ML estimates for real and hypothetical materials (not calculations).

ML-r²SCAN run on hexagonal ZrPd2 [P63/mmc] finished: ω_p = 3.52 eV
ML-r²SCAN run on monoclinic CuAg2Au6 [C2/m] finished: ω_p = 7.64 eV
ML-r²SCAN run on hexagonal YMgSr [P63/mmc] finished: ω_p = 2.65 eV
ML-r²SCAN run on SrUSnBIr [P4] finished: ω_p = 1.59 eV
ML-r²SCAN run on orthorhombic CaAg2InAl [Imm2] finished: ω_p = 5.90 eV
ML-r²SCAN run on tetragonal UIr2Si2 [I4/mmm] finished: ω_p = 2.61 eV
ML-r²SCAN run on La3Sc2Al2Cu9Si3 [Cmcm] finished: ω_p = 2.80 eV
ML-r²SCAN run on tetragonal Rh9InBi2 [P4/mmm] finished: ω_p = 3.15 eV
ML-r²SCAN run on orthorhombic Ti8AlV9Sn7 [Imma] finished: ω_p = 1.38 eV
ML-r²SCAN run on orthorhombic LaCuZnAl2 [Imm2] finished: ω_p = 5.11 eV
ML-r²SCAN run on rhombohedral BPt2As [R3m] finished: ω_p = 5.59 eV
ML-r²SCAN run on orthorhombic Cu5Si [Cmmm] finished: ω_p = 7.83 eV
ML-r²SCAN run on tetragonal Y4Ti2ZnP2Ru [P4/mmm] finished: ω_p = 2.39 eV
ML-r²SCAN run on hexagonal Ca3ScTiIn5 [P63mc] finished: ω_p = 2.45 eV
ML-r²SCAN run on tetragonal Sc3GaCoNi [I4mm] finished: ω_p = 3.68 eV
ML-r²SCAN run on orthorhombic Ti2Cu5Ir [Pbam] finished: ω_p = 3.13 eV